Approximate values from a learned model for possibly hypothetical materials (not calculations):

According to ML-r2SCAN+rVV10, the (22-1) surface of Rb4Ge(N2S6)2 (space group C2/c) has an average surface stress (fxx + fyy)/2 (positive in tension) of 0.1 N/m.
At the ML-r2SCAN meta-GGA level, a Th₂B₆Pd₄Pt₃C(010) slab (space group Cmmm, orthorhombic) shows an average surface stress (fxx + fyy)/2 (positive in tension) of 2.0 N/m.
At the ML-r2SCAN meta-GGA level, the (010) surface of Hf3C (space group Pnma) shows an average surface stress (fxx + fyy)/2 (positive in tension) of 1.5 N/m.
According to ML-r2SCAN meta-GGA, a Pd₃Mn₂Cr(111) slab (space group P4/mmm, tetragonal) has an average surface stress (fxx + fyy)/2 (positive in tension) of 1.3 N/m.
According to ML-r2SCAN meta-GGA, a Zn(NH₂)F(010) slab (space group P2₁2₁2₁, orthorhombic) has an average surface stress (fxx + fyy)/2 (positive in tension) of -0.1 N/m.
According to ML-r2SCAN meta-GGA, the (001) surface of MgIrSiP (space group P4/nmm) has an average surface stress (fxx + fyy)/2 (positive in tension) of 1.5 N/m.
At the ML-r2SCAN meta-GGA level, the (100) surface of Nb3Pt (space group Pm-3n) shows an average surface stress (fxx + fyy)/2 (positive in tension) of 2.7 N/m.
At the ML-r2SCAN meta-GGA level, a B₄SnO₈(711̄) slab (space group C2/m, monoclinic) shows an average surface stress (fxx + fyy)/2 (positive in tension) of 0.7 N/m.
At the ML-r2SCAN+rVV10 level, a Sb₄Te₂O₃(010) slab (space group C2/c, monoclinic) shows an average surface stress (fxx + fyy)/2 (positive in tension) of 0.0 N/m.
At the ML-r2SCAN meta-GGA level, a SrCO₃·H₂O(130) slab (space group Cmcm, orthorhombic) shows an average surface stress (fxx + fyy)/2 (positive in tension) of 0.5 N/m.
According to ML-r2SCAN meta-GGA, a Fe₃Co₃B₂Te(102) slab (space group P4₂/mcm, tetragonal) has an average surface stress (fxx + fyy)/2 (positive in tension) of 1.7 N/m.
According to ML-r2SCAN meta-GGA, a Cs₅Sc₃HgBi₄Sb₄Au₈(100) slab (space group I4̄3d, cubic) has an average surface stress (fxx + fyy)/2 (positive in tension) of 0.2 N/m.